Au2GaZn9Mg2 (I4_1/amd) / ML-DFT (r2SCAN) / density of states at the Fermi level: 0.25 per eV per atom
GaBa8Ge2 (C2/m) / ML-DFT (r2SCAN) / density of states at the Fermi level: 0.38 per eV per atom
Au4Pd2Sr (I4/mmm) / ML-DFT (r2SCAN) / density of states at the Fermi level: 0.33 per eV per atom
Pd4TcNi2Ge3 (P-4m2) / ML-DFT (r2SCAN) / density of states at the Fermi level: 0.50 per eV per atom
MnCu4V (Cmmm) / ML-DFT (r2SCAN) / density of states at the Fermi level: 0.39 per eV per atom
SnScPt4Fe2 (P-6m2) / ML-DFT (r2SCAN) / density of states at the Fermi level: 0.50 per eV per atom
Ga5Sc2 (I4/mmm) / ML-DFT (r2SCAN) / density of states at the Fermi level: 0.34 per eV per atom
Pt10Cu2Fe15Mg12Ca9 (Cmcm) / ML-DFT (r2SCAN) / density of states at the Fermi level: 0.49 per eV per atom
ordered Si1.5Sn0.5Zn (P4/mmm) / ML-DFT (r2SCAN) / density of states at the Fermi level: 0.25 per eV per atom
InMg4SiN2 (Amm2) / ML-DFT (r2SCAN) / density of states at the Fermi level: 0.15 per eV per atom
ScTiPt6 (P-6) / ML-DFT (r2SCAN) / density of states at the Fermi level: 0.43 per eV per atom
Mg3Mo5C (Fmm2) / ML-DFT (r2SCAN) / density of states at the Fermi level: 0.52 per eV per atom
Ba3Y2Ga9 (Immm) / ML-DFT (r2SCAN) / density of states at the Fermi level: 0.46 per eV per atom
Ni3NbSe5 (Cm) / ML-DFT (r2SCAN) / density of states at the Fermi level: 0.39 per eV per atom
Rh3Sc4 (R-3m) / ML-DFT (r2SCAN) / density of states at the Fermi level: 0.54 per eV per atom
GeIrO4 (Cmmm) / ML-DFT (r2SCAN) / density of states at the Fermi level: 0.24 per eV per atom
Rh3PtCu2La5 (R-3m) / ML-DFT (r2SCAN) / density of states at the Fermi level: 0.46 per eV per atom
Zn2Ag5Ra5 (C2/m) / ML-DFT (r2SCAN) / density of states at the Fermi level: 0.64 per eV per atom
Ag2TiSc2Sr2Ba8 (P1) / ML-DFT (r2SCAN) / density of states at the Fermi level: 0.8 per eV per atom
L21 InCu2Tm / ML-DFT (r2SCAN) / density of states at the Fermi level: 0.32 per eV per atom
NiTiScCa3 (P4/nmm) / ML-DFT (r2SCAN) / density of states at the Fermi level: 0.7 per eV per atom
Co4TaMg (F-43m) / ML-DFT (r2SCAN) / density of states at the Fermi level: 1.0 per eV per atom
CoAgY (Cmcm) / ML-DFT (r2SCAN) / density of states at the Fermi level: 0.45 per eV per atom
LaYAl2Cu4 (P1) / ML-DFT (r2SCAN) / density of states at the Fermi level: 0.55 per eV per atom